A fitted model's guesses for possibly hypothetical materials (not first-principles results).

| compound | method | density [g/cm3] |
|---|---|---|
| amorphous Si88V12 oxide | an ML model of a learned potential | 2.3 |
| amorphous silicon-arsenic-antimony-sulfur (9 at.% Si, 6 at.% As, 12 at.% Sb and 73 at.% S) | an ML model of a learned potential | 2.6 |
| amorphous Ti31Al29Mg22Si18 oxide | an ML model of a learned potential | 3.2 |
| amorphous gallium-silicon-tellurium-sulfur (17 at.% Ga, 9 at.% Si, 25 at.% Te and 49 at.% S) | an ML model of a learned potential | 3.6 |
| amorphous germanium-silicon-selenium (27 at.% Ge, 25 at.% Si and 48 at.% Se) | an ML model of a learned potential | 3.8 |
| amorphous Mg73Sb27 oxynitride with 39% N | an ML model of a learned potential | 3.8 |
| amorphous Si-Al-Y-O (cation ratio Si:Al:Y = 51:31:18) | an ML model of a learned potential | 2.9 |
| amorphous Sr63Si37 oxynitride with 31% N | an ML model of a learned potential | 4.0 |
| amorphous Ta/Ti-doped SiO₂ (9 cation % Ta and 3 cation % Ti) | an ML model of a learned potential | 2.6 |
| amorphous gallium-germanium-arsenic-sulfur (6 at.% Ga, 19 at.% Ge, 38 at.% As and 37 at.% S) | an ML model of a learned potential | 3.8 |
| amorphous germanium-arsenic-sulfur (23 at.% Ge, 26 at.% As and 51 at.% S) | an ML model of a learned potential | 3.2 |
| amorphous Al-La-Si-O (cation ratio Al:La:Si = 62:32:6) | an ML model of a learned potential | 4.2 |